Predictions of a model fitted to DFT for possibly hypothetical materials (not first-principles results).

dicopper tin trisulfide (010) covered by hafnium disulfide (0001); ML-r2SCAN+rVV10 (remark: this method failed a lab check); work of separation: 0.25 J/m²
monoclinic Al2BeO6V [P2_1/c]; ML-r2SCAN+U; hole mass: 8.0 m_e
monoclinic AlMnNi3 [P2_1/c], (11-2)-oriented surface; ML-DFT (r2SCAN); surface energy: 1.99 J/m²
P-3m1 PtSe2(0001) on I4/mmm Ca2ZnN2(001); ML-r2SCAN+rVV10 with HSE06 band edges (remark: this method failed a lab check); electron barrier: 1.33 eV